Surrogate-model predictions

formula & functional & remark & work of separation [J m⁻²] \\
\hline
TiAl3 (101)/Cu (100) junction & surrogate r²SCAN+rVV10 & - & 3.2 \\
YGe3 (021)/Cu (100) junction & surrogate r²SCAN+rVV10 & - & 2.3 \\
Fe2O3 (10-11)/hexagonal GaN (10-10) junction & surrogate r²SCAN+rVV10 & - & 1.8 \\
Ta4N5 (100)/La2O2Te (101) junction & surrogate r²SCAN+rVV10 & this method failed a lab check: work of separation & 1.4 \\
TaSb2 (20-1)/MoP (0001) junction & surrogate r²SCAN+rVV10 & - & 3.4 \\
Li (110) on ReB2 (10−10) (rhenium diboride type) & surrogate r²SCAN+rVV10 & this method has passed no lab check, and failed one on pairs that react & 3 \\
P-3m1 CaMg2Sb2(0001) on P63/mmc BaAgSb(11-20) & surrogate r²SCAN+rVV10 & - & 0.9 \\
CuS2 (110)/CoB (210) junction & surrogate r²SCAN+rVV10 & - & 1.9 \\
Ag (100)/Ti3AlC (110) junction & surrogate r²SCAN+rVV10 & - & 3.2 \\
ZrSi2 (001)/LaS (100) junction & surrogate r²SCAN+rVV10 & - & 1.4 \\
Ni2Si (001)/NbSe2 (0001) junction & surrogate r²SCAN+rVV10 & - & 1.4 \\
Bi2OS2 (001)/PtP2 (100) junction & surrogate r²SCAN+rVV10 & - & 1.1 \\
DyH2 (111)/Ir4Si5 (10-1) junction & surrogate r²SCAN+rVV10 & - & 2.5 \\
tetragonal PbTiO3 (100)/Cu2CdSnTe4 (001) junction & surrogate r²SCAN+rVV10 & - & 0.6 \\
δ-NbN (100)/Ca2PI (0001) junction & surrogate r²SCAN+rVV10 & this method failed a lab check: work of separation & 0.4 \\
Fm-3m Pt(111) on P-3m1 PdTe2(0001) & surrogate r²SCAN+rVV10 & - & 2.1 \\
LuRh2 (100)/Sb2Te (0001) junction & surrogate r²SCAN+rVV10 & - & 2.5 \\
MgPd (110)/Si (110) junction & surrogate r²SCAN+rVV10 & this method failed a lab check: work of separation & 2.6 \\
HfTe2 (0001)/Ca4Sb2O (001) junction & surrogate r²SCAN+rVV10 & this method failed a lab check: work of separation & 0.4 \\
K (110) on Ta3N5 (110) (pseudobrookite type) & surrogate r²SCAN+rVV10 & this method failed its lab check & 1 \\
P4/nmm LaCuOSe(100) on Fm-3m LiI(110) & surrogate r²SCAN+rVV10 & - & 0.6 \\
K3Bi (0001)/InF3 (0001) junction & surrogate r²SCAN+rVV10 & - & 1.2 \\
CuInO2 (11-20)/VFeSb (100) junction & surrogate r²SCAN+rVV10 & - & 1.9 \\
Pnma Ir2Si(001) on R-3m CuCrO2(1-102) & surrogate r²SCAN+rVV10 & this method failed a lab check: work of separation & 1.7 \\